Surrogate-model predictions

Within surrogate r²SCAN+rVV10, P21212 Pd7Se4(110) on R-3m Ti8C5(0001) is found to have a work of separation per unit area of 4.3 J m-2. tetragonal Tb2O2Te(101) with a cubic Si(100) overlayer was studied in surrogate r²SCAN+rVV10, where its work of separation per unit area equals 1.4 J m-2. Within surrogate r²SCAN+rVV10, Pnma LaScO3(100) on Pm-3m SrTiO3(110) is found to have a work of separation per unit area of 2.9 J m-2. Within surrogate r²SCAN+rVV10, ζ-Fe2N-type W2C(010) with a rhombohedral Ti5Al2C3(0001) overlayer is found to have a work of separation per unit area of 5 J m-2. tetragonal InGaP2(001) [zincblende (100)] with a cubic Si(110) overlayer was studied in surrogate r²SCAN+rVV10, where its work of separation per unit area equals 1.8 J m-2. Within surrogate r²SCAN+rVV10, tetragonal NdOBr(001) with an orthorhombic YCuS2(100) overlayer is found to have a work of separation per unit area of 0.3 J m-2. Within surrogate r²SCAN+rVV10, tetragonal MoO2(001) with a CsCl-type ErMg(110) overlayer is found to have a work of separation per unit area of 3.5 J m-2. SiO2(001) (α-cristobalite structure) covered by Zn(0001) was studied in surrogate r²SCAN+rVV10 (remark: this method failed a lab check: a work of adhesion's change between two substrates), where its interface separation energy equals 1.1 J m-2. Within surrogate r²SCAN+rVV10, VB(111) (CrB type) covered by Ba(110) (remark: this method has passed no lab check, and failed one on pairs that react) is found to have an interface separation energy of 2.1 J m-2. cubic ZrC(100) with a cubic Fe(110) overlayer was studied in surrogate r²SCAN+rVV10, where its work of separation per unit area equals 3.1 J m-2. Within surrogate r²SCAN+rVV10, monoclinic TaON(11-1) with a face-centered cubic Ag(100) overlayer (remark: this method failed a lab check: work of separation) is found to have a work of separation per unit area of 1 J m-2. Within surrogate r²SCAN+rVV10, orthorhombic FeAl3Si2(110) with a face-centered cubic Ni(111) overlayer is found to have a work of separation per unit area of 4 J m-2. Within surrogate r²SCAN+rVV10, hexagonal LiPd(10-10) with a tetragonal PdHg(110) overlayer is found to have a work of separation per unit area of 2.4 J m-2. Within surrogate r²SCAN+rVV10, Im-3m Cs(100) on Im-3m Nb(100) is found to have a work of separation per unit area of 0.7 J m-2. Within surrogate r²SCAN+rVV10, rhombohedral Ba2NF(01-12) with a tetragonal Nb4O5(201) overlayer (remark: this method failed a lab check: work of separation) is found to have a work of separation per unit area of 0.6 J m-2. trigonal Te(10-10) with a rhombohedral BaSiF6(11-20) overlayer was studied in surrogate r²SCAN+rVV10, where its work of separation per unit area equals 0.2 J m-2. Within surrogate r²SCAN+rVV10, NaCl-type TbN(100) with a hexagonal TaSi2(10-11) overlayer (remark: this method failed a lab check: work of separation) is found to have a work of separation per unit area of 2.6 J m-2. cubic InP(100) with a cubic ThN(100) overlayer was studied in surrogate r²SCAN+rVV10 (remark: this method failed a lab check: work of separation), where its work of separation per unit area equals 1.7 J m-2. Fm-3m NiSi2(110) on I41/a BaMoO4(001) was studied in surrogate r²SCAN+rVV10 (remark: this method failed a lab check: work of separation), where its work of separation per unit area equals 0.5 J m-2. tetragonal AgAlS2(101) with a tetragonal SrS2(112) overlayer was studied in surrogate r²SCAN+rVV10, where its work of separation per unit area equals 1.1 J m-2. rhombohedral GeSb2Te4(0001) with a cubic Nb3Ge(100) overlayer was studied in surrogate r²SCAN+rVV10 (remark: this method failed a lab check: work of separation), where its work of separation per unit area equals 2.3 J m-2. Within surrogate r²SCAN+rVV10, rhombohedral KSmS2(0001) with a cubic Ar(100) overlayer is found to have a work of separation per unit area of 0.1 J m-2. high-temperature BaGeO3(001) with a tetragonal SrGa4(103) overlayer was studied in surrogate r²SCAN+rVV10 (remark: this method failed a lab check: work of separation), where its work of separation per unit area equals 0.7 J m-2. body-centered cubic Li(110) with an orthorhombic Pt2Ge3(100) overlayer was studied in surrogate r²SCAN+rVV10, where its work of separation per unit area equals 2.4 J m-2.